Surrogate-model predictions

HfO2 in Pca21, complex of Fe in place of one Hf atom and substitutional Sr on the Hf sublattice; ML-predicted HSE06; fixed-charge binding energy for Fe_Hf(0) + Sr_Hf(-1) → Fe_Hf–Sr_Hf(-1) 0.85 eV
α-quartz SiO2, V_Si-H_i complex; surrogate HSE06 (remark: shallow levels aren't counted); energy of the 0/-1 transition above the valence band top 3.12 eV
rock-salt MgO, complex of Ca at a Mg site and a P_O substitution; ML-HSE06; binding energy (attraction positive) for Ca_Mg(0) + P_O(+3) → Ca_Mg–P_O(+3) 0.47 eV
monoclinic ZrO2, Ge substituting for Zr and Ba occupying one Zr site side by side; ML-estimated HSE06; binding energy (positive if they attract) (Ba_Zr(+1) + Ge_Zr(0) → Ba_Zr–Ge_Zr(+1)) 1.41 eV
wurtzite BeO, first-neighbour pair formed by Zn substituting for Be and substitutional Mg on the Be site; ML-predicted HSE06 (remark: shallow levels aren't counted); 0/-2 charge-state transition energy above the VBM 8.21 eV
rutile SnO2, nearest-neighbor pair of a F interstitial and a Zn atom occupying a Sn site; ML-HSE06 (remark: shallow levels aren't counted); energy of the -1/-2 transition above the valence band top 1.62 eV
zircon, ZrSiO4, Al_Si-Be_Si complex; ML-estimated HSE06; binding energy (positive if they attract) (Al_Si(-1) + Be_Si(-2) → Al_Si–Be_Si(-3)) -0.64 eV
diamond cubic Si in Fd-3m, Ru occupying one Si site with one H atom in an interstitial position as its nearest neighbour; ML-predicted HSE06; binding energy (positive if they attract) (Ru_Si(+1) + H_i(-1) → Ru_Si–H_i(0)) 1.65 eV
rhombohedral LaAlO3, single Li interstitial adjacent to Cu at a site normally held by Al; ML-HSE06; fixed-charge binding energy for Cu_Al(0) + Li_i(+1) → Cu_Al–Li_i(+1) 0.38 eV
Hf0.5Zr0.5O2 in hafnia's polar orthorhombic form, with Hf and Zr in alternate (001) planes, complex of Ta substituting for Hf and substitutional As on the Zr site at nearest-neighbour separation; estimated HSE06; complex binding energy, As_Zr(+1) + Ta_Hf(+1) → As_Zr–Ta_Hf(+2) 0.16 eV
hexagonal La2O3 in P-3m1, Se_O substitutional defect paired with interstitial Be at nearest-neighbour distance; ML-estimated HSE06; complex binding energy for total charge 0 0.36 eV
AlN in P63mc, Mo on the Al site paired with a Al vacancy carrying total charge -3, wurtzite; estimated r2SCAN; kinetic barrier to long-range diffusion 2.91 eV
SiGe, ordered as zinc blende (the real alloy is random), Ta_Ge substitution beside Bi on the Si site; ML-estimated HSE06 (remark: shallow levels aren't counted); transition level above valence band (+2/0) 0.57 eV
4H-SiC, As_C–V_C pair in the +3 charge state; estimated r2SCAN; migration enthalpy 5.74 eV
HfSiO4 in I41/amd, complex of a manganese atom at an interstitial site and a Si_i interstitial; ML-predicted HSE06; binding energy in the neutral charge state 1.55 eV
germanium, nearest-neighbour pair of interstitial C and H at an interstitial site; estimated HSE06; binding energy with the Fermi level at the valence band's top 1.74 eV
beta-Si3N4 in P63/m, Zn_Si-V_Si pair; estimated HSE06; binding energy when E_F lies at the conduction band's bottom -2.57 eV
tetragonal SrTiO3 in I4/mcm, tin at a titanium site beside germanium in place of one strontium atom; surrogate HSE06; binding energy (positive if they attract) (Ge_Sr(+2) + Sn_Ti(0) → Ge_Sr–Sn_Ti(+2)) 0.03 eV
α-GaN, single Hf atom replacing Ga and the Li_i defect on neighbouring sites; ML-estimated HSE06; binding energy evaluated at the conduction band's bottom -0.39 eV
cubic Y2O3 in Ia-3, Cu_i interstitial next to interstitial O; estimated HSE06; binding energy of the pair in charge state -3 -0.22 eV
wurtzite ZnO in P63mc, Hf on Zn's site next to Sb on Zn's site; estimated HSE06 (remark: shallow levels aren't counted); thermodynamic charge transition level (+3/+2) from the valence band 2 eV
Ga2O3 in C2/m, He_int^0, β-phase; surrogate HSE06; energy barrier for diffusion (excluding formation) 0.53 eV
diamond, Cl on C's site next to interstitial N; ML-estimated HSE06; binding energy for all-neutral constituents 4.52 eV
alpha-Al2O3 in R-3c, single Ge atom replacing Al in the first coordination shell of P substituting for O; estimated HSE06; binding energy (Fermi level at mid-gap) 1.82 eV
In2O3 in Ia-3, Mo migration by the interstitial mechanism, bixbyite, charge +2; ML-estimated r2SCAN; hopping barrier for long-range diffusion 1.62 eV
Cu2O in Pn-3m, C interstitial with charge +2, cuprite; ML-r2SCAN; migration energy 0.99 eV
Si2N2O in Cmc21, one Ga atom in place of a host Si atom paired with the F_i defect at nearest-neighbour distance; ML-predicted HSE06 (remark: shallow levels aren't counted); CBM-referenced depth of ε(-2/-4) 0.07 eV
tetragonal SnO, N on the O sublattice in the first coordination shell of one H atom in an interstitial position; surrogate HSE06; stabilization energy of the pair in N_O(-1) + H_i(+1) → N_O–H_i(0) 1 eV
anatase TiO2, complex of Ta substituting for Ti and N at an interstitial site at nearest-neighbour separation; ML-HSE06; binding energy for Ta_Ti(+1) + N_i(-1) → Ta_Ti–N_i(0) 0.19 eV
zinc-blende BAs, Y_B substitutional defect paired with the B vacancy at nearest-neighbour distance; estimated HSE06; binding energy associated with Y_B(0) + v_B(-3) → Y_B–v_B(-3) 0.9 eV
fluorite CaF2, extra, interstitial H atom beside a Co interstitial; ML-predicted HSE06; neutral binding energy 2.53 eV
zinc-blende CdTe, F on the Te site paired with a Te vacancy in the -1 charge state; ML-estimated r2SCAN; hopping barrier for long-range diffusion 1.74 eV